About these data: all values are estimated by a machine-learned model of the named method and are neither calculated nor measured. Some random noise has been added.

If estimated r2SCAN meta-GGA is used for Sc at an interstitial site at the Ca (fcc)/Si (100) interface (remark: an idealized interface), the resulting dopant segregation energy (positive if the dopant prefers the semiconductor interior to every interface site) is -1.3 eV.
The dopant segregation energy (positive if the dopant prefers the semiconductor interior to every interface site) obtained with estimated r2SCAN meta-GGA for Sb (arsenic type) on Si (110) with Zn on the Si sublattice at the interface (remark: an idealized interface) is -0.7 eV.
In the case of Zn (0001) on NbB (111) with 12.1 atoms/nm² of B between them (remark: not checked against measurements), the impurity-modified work of separation from estimated r2SCAN meta-GGA is 1.6 J/m².
In the estimated HSE06 hybrid DFT description of the Wᵢ–Pd_Ti pair in anatase TiO₂ (I4₁/amd), the binding energy Eb for neutral defects (isolated defects minus complex) is 6.6 eV.
Entry for the vacancy-platinum pair (VGa–PtIn) in CuAu-I ordered In0.5Ga0.5As (P-4m2, ordered arrangement of the alloy atoms): estimated HSE06 hybrid DFT Eb (> 0 is attractive) for neutral defects = -0.4 eV.
The estimated HSE06 hybrid DFT binding energy (positive if they attract) (between neutral defects) for Ga on Sc's site next to Sr on Sc's site in cubic Sc2O3 (Ia-3) is about 0.9 eV.
This section concerns a pair made of As on the O site and a Nb interstitial defect in sinoite (disilicon dinitride oxide), whose association energy (energy released on pairing) for neutral pair from neutral constituents in estimated HSE06 hybrid DFT is about 4.8 eV.
